Surrogate-model predictions for materials that may not exist:

ML-HSE06+SOC predicts that the In0.25Ga0.75As/Zn0.625Cd0.375S heterojunction, coherently strained to (110)-oriented Ge (remark: this method failed a lab check) has a valence band offset Ev(In0.25Ga0.75As) − Ev(Zn0.625Cd0.375S) of 1.61 eV. ML-HSE06+SOC gives the GaP0.375Sb0.625/InAs0.25P0.75 heterojunction, coherently strained to (001)-oriented InAs (remark: this method failed a lab check) a valence band offset Ev(GaP0.375Sb0.625) − Ev(InAs0.25P0.75) of 0.64 eV. ML-HSE06+SOC gives the In0.875Ga0.125As/GaP0.375Sb0.625 heterojunction, coherently strained to (001)-oriented GaAs (remark: this method failed a lab check) a valence band offset Ev(In0.875Ga0.125As) − Ev(GaP0.375Sb0.625) of -0.32 eV. ML-HSE06+SOC predicts that the InP0.9375Sb0.0625/Al0.5Ga0.5As0.0625Sb0.9375 heterojunction, coherently strained to (001)-oriented GaSb (remark: this method failed a lab check) has a valence band offset Ev(InP0.9375Sb0.0625) − Ev(Al0.5Ga0.5As0.0625Sb0.9375) of -0.47 eV. ML-HSE06+SOC gives AlAs0.5625P0.4375/AlAs0.875P0.125 on GaAs(001) (remark: this method failed a lab check) a valence band offset Ev(AlAs0.5625P0.4375) − Ev(AlAs0.875P0.125) of -0.10 eV. ML-HSE06+SOC gives ZnSe/AlAs0.9375P0.0625 on InP(001) (remark: this method failed a lab check) a valence band offset Ev(ZnSe) − Ev(AlAs0.9375P0.0625) of -0.39 eV. ML-HSE06+SOC predicts that the AlAs0.625Sb0.375/In0.125Al0.8125Ga0.0625As0.625Sb0.375 heterojunction, coherently strained to (001)-oriented InP (remark: this method failed a lab check) has a valence band offset Ev(AlAs0.625Sb0.375) − Ev(In0.125Al0.8125Ga0.0625As0.625Sb0.375) of -0.08 eV. ML-HSE06+SOC gives the CdS/AlSb heterojunction, coherently strained to (001)-oriented GaP (remark: this method failed a lab check) a valence band offset Ev(CdS) − Ev(AlSb) of -2.07 eV. ML-HSE06+SOC gives In0.1875Ga0.8125P/In0.375Al0.625As0.1875P0.8125 on Ge(001) (remark: this method failed a lab check) a valence band offset Ev(In0.1875Ga0.8125P) − Ev(In0.375Al0.625As0.1875P0.8125) of 0.33 eV. ML-HSE06+SOC predicts that In0.0625Al0.5625Ga0.375As/GaAs0.0625Sb0.9375 on GaAs(001) (remark: this method failed a lab check) has a valence band offset Ev(In0.0625Al0.5625Ga0.375As) − Ev(GaAs0.0625Sb0.9375) of -1.39 eV. ML-HSE06+SOC gives In0.3125Al0.6875As0.8125Sb0.1875/MgS0.375Se0.4375Te0.1875 on InP(001) (remark: this method failed a lab check) a valence band offset Ev(In0.3125Al0.6875As0.8125Sb0.1875) − Ev(MgS0.375Se0.4375Te0.1875) of 1.35 eV. ML-HSE06+SOC predicts that the In0.25Ga0.75As/In0.4375Ga0.5625As0.8125P0.1875 heterojunction, coherently strained to (001)-oriented GaAs (remark: this method failed a lab check) has a valence band offset Ev(In0.25Ga0.75As) − Ev(In0.4375Ga0.5625As0.8125P0.1875) of 0.04 eV. ML-HSE06+SOC predicts that the Si0.3125Ge0.6875/Si0.75Ge0.25 heterojunction, coherently strained to (001)-oriented Si (remark: this method failed a lab check) has a valence band offset Ev(Si0.3125Ge0.6875) − Ev(Si0.75Ge0.25) of 0.46 eV. ML-HSE06+SOC gives the Cd0.3125Mg0.6875Te/In0.875Al0.125Sb heterojunction, coherently strained to (110)-oriented InSb (remark: this method failed a lab check) a valence band offset Ev(Cd0.3125Mg0.6875Te) − Ev(In0.875Al0.125Sb) of -1.20 eV. ML-HSE06+SOC predicts that In0.375Ga0.625As0.6875Sb0.3125/CdS0.6875Se0.125Te0.1875 on Hg0.0625Zn0.9375Te(001) (remark: this method failed a lab check) has a valence band offset Ev(In0.375Ga0.625As0.6875Sb0.3125) − Ev(CdS0.6875Se0.125Te0.1875) of 1.09 eV. ML-HSE06+SOC gives ZnSe0.9375Te0.0625/Ga0.3125Al0.6875As on GaAs(110) (remark: this method failed a lab check) a valence band offset Ev(ZnSe0.9375Te0.0625) − Ev(Ga0.3125Al0.6875As) of -0.50 eV.